Surrogate-model predictions for real and hypothetical materials.

tetragonal Be2Zn6Si2Te11 [P4/mnc], Te_i migration, path: the easiest; ML-HSE06 on a learned potential's paths; migration barrier: 0.41 eV
triclinic Zr3O5(TeO3) [P-1], O vacancy (V_O) diffusion, ion charge: 2, path: the easiest; ML-r2SCAN on a learned potential's paths; migration barrier: 0.76 eV
monoclinic NbON [P21/c], O vacancy (V_O) diffusion, ion charge: -2, path: the easiest; ML-r2SCAN on a learned potential's paths; migration barrier: 1.09 eV
Si3Bi2P6 [R-3m], P migration by the interstitial mechanism, path: the easiest; ML-r2SCAN+rVV10 on a learned potential's paths; migration barrier: 0.73 eV
SmInS3 [Pmc21], S migration by the interstitial mechanism, path: the easiest; ML-HSE06 on a learned potential's paths; migration barrier: 0.54 eV
monoclinic NaBi3S5 [C2/m], Na_i migration, ion charge: 2, path: the easiest; ML-r2SCAN on a learned potential's paths; migration barrier: 0.41 eV
orthorhombic CsCaInS3 [Cmcm], S vacancy (V_S) diffusion, ion charge: -2, path: the easiest; ML-HSE06 on a learned potential's paths; migration barrier: 0.77 eV
NiAu2Zn2 [C2/m], Au migration by the interstitial mechanism, path: the easiest; ML-r2SCAN on a learned potential's paths; migration barrier: 0.25 eV
monoclinic SnTa2O6 [C2/c], O vacancy (V_O) diffusion, ion charge: -2, path: the easiest; ML-HSE06 on a learned potential's paths; migration barrier: 1.07 eV
orthorhombic SrAu2P4 [Fddd], Sr vacancy (V_Sr) diffusion, ion charge: 2, path: the easiest; ML-HSE06 on a learned potential's paths; migration barrier: 2.45 eV
InGaSb2 [P-4m2], Ga migration by the interstitial mechanism, charge: 3, path: the easiest; ML-HSE06 on a learned potential's paths; migration barrier: 0.79 eV
MgSe [F-43m], Se migration by the vacancy mechanism, charge: -2, path: the easiest; ML-r2SCAN on a learned potential's paths; migration barrier: 1.34 eV
cubic Co5GaS8 [F-43m], Ga vacancy (V_Ga) diffusion, ion charge: 2, path: the easiest; ML-r2SCAN+rVV10 on a learned potential's paths; migration barrier: 1.56 eV
orthorhombic Y3Lu2Ga15O30 [Cmcm], Y vacancy (V_Y) diffusion, ion charge: 3, path: the easiest; ML-r2SCAN on a learned potential's paths; migration barrier: 2.93 eV
orthorhombic InSbS3 [Pnma], In vacancy (V_In) diffusion, ion charge: 3, path: the easiest; ML-HSE06 on a learned potential's paths; migration barrier: 1.18 eV
monoclinic Ba2ZnCuAs4Pd9 [C2/m], Pd vacancy (V_Pd) diffusion, path: the easiest; ML-r2SCAN on a learned potential's paths; migration barrier: 0.95 eV
rhombohedral YOCl, Cl vacancy (V_Cl) diffusion, ion charge: -1, path: the easiest; ML-r2SCAN on a learned potential's paths; migration barrier: 1.00 eV
cubic ordered Cs0.5Li0.5Ge [Fd-3m], Cs vacancy (V_Cs) diffusion, ion charge: 3, path: the easiest; ML-HSE06 on a learned potential's paths; migration barrier: 0.31 eV
CaLaPdCu [Amm2], Cu migration by the vacancy mechanism, path: the easiest; ML-r2SCAN on a learned potential's paths; migration barrier: 0.86 eV
stannite Cu2FeSnS4, Cu_i migration, ion charge: 1, path: the easiest; ML-r2SCAN on a learned potential's paths; migration barrier: 0.16 eV
tetragonal CaSc2SnN4 [I-42m], N vacancy (V_N) diffusion, ion charge: -3, path: the easiest; ML-HSE06 on a learned potential's paths; migration barrier: 1.18 eV
rhombohedral ScFe [R-3m], Sc vacancy (V_Sc) diffusion, path: the easiest; ML-r2SCAN on a learned potential's paths; migration barrier: 0.61 eV
Ra2NiNpO6 [P321], O migration by the vacancy mechanism, charge: 2, path: the easiest; ML-HSE06 on a learned potential's paths; migration barrier: 0.65 eV
trigonal NiIrF6 [P-31c], F_i migration, ion charge: -1, path: the easiest; ML-r2SCAN+U on a learned potential's paths; migration barrier: 0.35 eV
Eu2SiSe4 [P21/m], Eu migration by the vacancy mechanism, charge: 2, path: the easiest; ML-HSE06 on a learned potential's paths; migration barrier: 1.03 eV
ScZr4TiSi4 [P4/m], Si migration by the interstitial mechanism, path: the easiest; ML-r2SCAN on a learned potential's paths; migration barrier: 1.38 eV
tetragonal NiF2 [P42/mnm], F vacancy (V_F) diffusion, ion charge: -1, path: the easiest; ML-r2SCAN on a learned potential's paths; migration barrier: 0.79 eV
hexagonal Hf2MnC [P63/mmc], Hf vacancy (V_Hf) diffusion, path: the easiest; ML-r2SCAN on a learned potential's paths; migration barrier: 2.14 eV
rhombohedral Al3O3(PO4) [R3m], Al vacancy (V_Al) diffusion, ion charge: 3, path: the easiest; ML-HSE06 on a learned potential's paths; migration barrier: 1.36 eV
tetragonal ordered CdSe0.25S0.75 [I-42m], Se vacancy (V_Se) diffusion, ion charge: 2, path: the easiest; ML-r2SCAN on a learned potential's paths; migration barrier: 1.40 eV
monoclinic Cu2SrSiSe2S2 [C2], Cu vacancy (V_Cu) diffusion, ion charge: 1, path: the easiest; ML-HSE06 on a learned potential's paths; migration barrier: 0.57 eV
Li2CS3 [P21/c], Li migration by the vacancy mechanism, charge: 1, path: the easiest; ML-HSE06 on a learned potential's paths; migration barrier: 0.32 eV